crystal; theory; density [g cm⁻³]
a-GaGeTeSe (atomic ratio Ga:Ge:Te:Se = 12:14:57:17); an ML model of a learned potential; 5.2
a-Si–Al–Sc–O–N (20.8 at.% Si, 12.8 at.% Al, 6.4 at.% Sc, 39.6 at.% O and 20.4 at.% N); an ML model of a learned potential; 2.9
a-GeS (atomic ratio Ge:S = 34:66); an ML model of a learned potential; 2.5
amorphous Si81Ta14Sr5 oxide; an ML model of a learned potential; 3.0